Surrogate-model predictions

zinc-blende SiGe (F-43m), beryllium–carbon defect pair (Be_i–C_Si), an ordered alloy by ML-predicted DFT-HSE06 -> pair binding energy for (C_Si–Be_i)^{+2} formed from C_Si^{0} + Be_i^{+2} (positive means attraction) 0.18 eV
β-Ga2O3 (C2/m), B on Ga's site next to Zr on Ga's site by surrogate DFT-HSE06 -> pair binding energy for Fermi energy at the conduction band edge (positive means attraction) 0.19 eV
molybdenite (MoS2) (P6_3/mmc), oxygen–aluminum defect pair (O_i–Al_Mo) by surrogate DFT-HSE06 -> pair binding energy for (Al_Mo–O_i)^{-3} formed from Al_Mo^{-3} + O_i^{0} (positive means attraction) 0.09 eV
rutile SnO2, strontium–calcium defect pair (SrSn–CaSn) by estimated DFT-HSE06 -> pair binding energy for neutral pair from neutral constituents (positive means attraction) 1.92 eV
bixbyite In2O3 (Ia-3), interstitial In next to interstitial O by surrogate DFT-HSE06 -> pair binding energy for (In_i–O_i)^{+3} formed from In_i^{+3} + O_i^{0} (positive means attraction) 0.53 eV
CaF2 (Fm-3m), Li on Ca's site next to a vacancy of F by ML-estimated DFT-HSE06 -> pair binding energy for (Li_Ca–V_F)^{+1} formed from Li_Ca^{0} + V_F^{+1} (positive means attraction) 0.43 eV
zinc-blende InP (F-43m), Na on In's site next to Se on P's site by surrogate DFT-HSE06 -> pair binding energy for neutral pair from neutral constituents (positive means attraction) 1.97 eV
MgO, nickel–aluminum defect pair (Ni_i–Al_Mg) by estimated DFT-HSE06 -> pair binding energy for Fermi energy at the valence band edge (positive means attraction) -1.18 eV
GaP, yttrium–silver defect pair (YGa–AgGa) by ML-predicted DFT-HSE06 -> pair binding energy for neutral pair from neutral constituents (positive means attraction) 0.12 eV
4H-SiC (P6_3mc), copper–vacancy defect pair (Cu_i–V_C) by ML-predicted DFT-HSE06 -> pair binding energy for (V_C–Cu_i)^{-1} formed from V_C^{0} + Cu_i^{-1} (positive means attraction) 3.33 eV
ZnSe, selenium–antimony defect pair (Se_i–Sb_Zn) by estimated DFT-HSE06 -> pair binding energy for (Sb_Zn–Se_i)^{-1} formed from Sb_Zn^{-1} + Se_i^{0} (positive means attraction) 0.49 eV
Ge, beryllium–arsenic defect pair (Be_i–As_Ge) by ML-estimated DFT-HSE06 -> pair binding energy for (As_Ge–Be_i)^{+1} formed from As_Ge^{+1} + Be_i^{0} (positive means attraction) 0.42 eV
monoclinic HfO2 (P2_1/c), silicon–boron defect pair (SiO–BHf) by ML-estimated DFT-HSE06 -> pair binding energy for (B_Hf–Si_O)^{-1} formed from B_Hf^{-1} + Si_O^{0} (positive means attraction) 2.68 eV
anatase TiO2 (I4_1/amd), vacancy–antimony defect pair (VO–SbTi) by estimated DFT-HSE06 -> pair binding energy for neutral pair from neutral constituents (positive means attraction) 0.04 eV
2H-WSe2, vacancy–copper defect pair (VSe–CuW) by ML-predicted DFT-HSE06 -> pair binding energy for Fermi energy at mid-gap (positive means attraction) 1.18 eV
alpha-quartz SiO2 (P3221), F on O's site next to interstitial O by ML-estimated DFT-HSE06 -> pair binding energy for Fermi energy at mid-gap (positive means attraction) 4.59 eV